{"compound": "ZnF2(100) (P42/mnm)/MgO(100) (Fm-3m) junction, coincidence cell 2", "method": "ML-r²SCAN+rVV10", "remark": "this method failed a lab check", "work of separation [J/m²]": 0.88}
{"compound": "P6/mmm CoSn(10-10) on Fd-3m TiW(100) [bcc (100)]", "method": "ML-r²SCAN+rVV10", "remark": "this method failed a lab check", "work of separation [J/m²]": 3.98}
{"compound": "Fe(110) (Im-3m)/BP(110) (F-43m) junction", "method": "ML-r²SCAN+rVV10", "remark": "this method failed a lab check", "work of separation [J/m²]": 3.55}
{"compound": "YPtSb(100) (F-43m)/LaPb3(100) (Pm-3m) junction", "method": "ML-r²SCAN+rVV10", "remark": "this method failed a lab check", "work of separation [J/m²]": 1.76}
{"compound": "W2C(111) (Pbcn)/KZnF3(100) (Pm-3m) junction", "method": "ML-r²SCAN+rVV10", "remark": "this method failed a lab check", "work of separation [J/m²]": 1.88}
{"compound": "FeP2(010) (Pnnm)/TaN(100) (Fm-3m) junction, coincidence cell 2", "method": "ML-r²SCAN+rVV10", "remark": "this method failed a lab check", "work of separation [J/m²]": 2.26}
{"compound": "AlP(100) (F-43m)/CaS(100) (Fm-3m) junction, coincidence cell 2", "method": "ML-r²SCAN+rVV10", "remark": "this method failed a lab check", "work of separation [J/m²]": 0.90}
{"compound": "Pm-3m NdB6(111) on R-3 ScCl3(0001)", "method": "ML-r²SCAN+rVV10", "remark": "this method failed a lab check", "work of separation [J/m²]": 0.25}
{"compound": "Pd13Te3(100) (Fd-3m)/Cs(100) (Im-3m) junction", "method": "ML-r²SCAN+rVV10", "remark": "this method failed a lab check", "work of separation [J/m²]": 1.45}
{"compound": "Fm-3m YP(100) on Pnma Ca2GeO4(101)", "method": "ML-r²SCAN+rVV10", "remark": "this method failed a lab check", "work of separation [J/m²]": 0.90}
{"compound": "AgBr(110) (Fm-3m)/BAs(110) (F-43m) junction", "method": "ML-r²SCAN+rVV10", "remark": "this method failed a lab check", "work of separation [J/m²]": 0.89}
{"compound": "ZrGeO4(001) (I41/a)/BeS(111)B (F-43m) junction", "method": "ML-r²SCAN+rVV10", "remark": "this method failed a lab check", "work of separation [J/m²]": 1.21}
{"compound": "HfC(100) (Fm-3m)/LaLuO3(100) (Pnma) junction", "method": "ML-r²SCAN+rVV10", "remark": "this method failed a lab check", "work of separation [J/m²]": 1.41}
{"compound": "Zr2Si(001) (I4/mcm)/TeO2(100) (P41212) junction", "method": "ML-r²SCAN+rVV10", "remark": "this method failed a lab check", "work of separation [J/m²]": 5.35}
{"compound": "CaAg(010) (Cmcm)/YSb(100) (Fm-3m) junction", "method": "ML-r²SCAN+rVV10", "remark": "this method failed a lab check", "work of separation [J/m²]": 1.05}
{"compound": "CaO2(001) (I4/mmm)/HfSe2(0001) (P-3m1) junction, coincidence cell 2", "method": "ML-r²SCAN+rVV10", "remark": "this method failed a lab check", "work of separation [J/m²]": 0.32}